Machine-learning estimates for materials that may not exist.

1. Ge (space group Cmcm), B on Ge's site: ML-DD-RSH-CAM (remark: further charges may be stable) acceptor ionization energy (0/-) 0.0 eV
2. Na2GeSi2O7 (space group P-1), Co_Ge defect: ML-HSE06 (remark: further charges may be stable) acceptor ionization energy (0/-) 1.9 eV